MgCd3Se4 [P-43m], Fe on Cd's site / ML-r2SCAN+rVV10 with HSE06 band edges (remark: further charges may be stable) / transition level above valence band (0/-1): 2.47 eV
NpLa3Rb3Se8 [R-3m, No. 166] / ML-r2SCAN / electronic permittivity: 4.72
PbTiO3/LaAl0.5Sc0.5O3 on SrTiO3(001) / an ML model of a dielectric-dependent hybrid with spin–orbit coupling (remark: this method failed a lab check) / hole barrier from the first layer into the second: 1.24 eV
Si0.4375Ge0.53125Sn0.03125/AlxGa1−xAs (x = 0.9375) heterostructure on a (110) Zn0.25Mg0.75S substrate / ML-HSE06 with spin–orbit coupling (remark: this method failed a lab check) / hole barrier from the first layer into the second: 0.89 eV